Surrogate-model predictions

Fm-3m ZrC(100) on Fm-3m Rb2PbCl6(100) by estimated r2SCAN+rVV10 (remark: this method failed a lab check: work of separation) -> W_sep 0.36 J/m2
hexagonal Be (0001) with a cubic Fe3O4 (111) overlayer by estimated r2SCAN+rVV10 -> W_sep 2.38 J/m2
Pnnm Pd2B(110) on Fm-3m BaS(100) by estimated r2SCAN+rVV10 (remark: this method failed a lab check: work of separation) -> W_sep 1.12 J/m2
3C-Ag (111) with a tetragonal VNi3 (112) overlayer by estimated r2SCAN+rVV10 -> W_sep 3.01 J/m2